Estimated by a model fitted to DFT

According to ML-estimated HSE06, the (Fe<sub>i</sub>–H<sub>i</sub>) defect complex in beta-silicon nitride has an E<sub>bind</sub> (isolated defects minus complex) for Fermi energy at mid-gap of 0.87 eV. According to surrogate HSE06, interstitial Ni next to interstitial O in diamond cubic Si [Fd-3m] has an E<sub>bind</sub> (isolated defects minus complex) for Ni<sub>i</sub><sup>0</sup> + O<sub>i</sub><sup>0</sup> → (Ni<sub>i</sub>-O<sub>i</sub>)<sup>0</sup> of 0.36 eV. At the ML-predicted HSE06 level, the (Be<sub>Ga</sub>–Cl<sub>i</sub>) defect complex in beta-gallium(III) oxide [C2/m, #12] shows an E<sub>bind</sub> (isolated defects minus complex) for Be<sub>Ga</sub><sup>1-</sup> + Cl<sub>i</sub><sup>0</sup> → (Be<sub>Ga</sub>-Cl<sub>i</sub>)<sup>1-</sup> of 0.81 eV. At the ML-HSE06 level, the (Mg<sub>Si</sub>–F<sub>i</sub>) defect complex in 4H-silicon carbide shows an E<sub>bind</sub> (isolated defects minus complex) for neutral defects of 3.21 eV.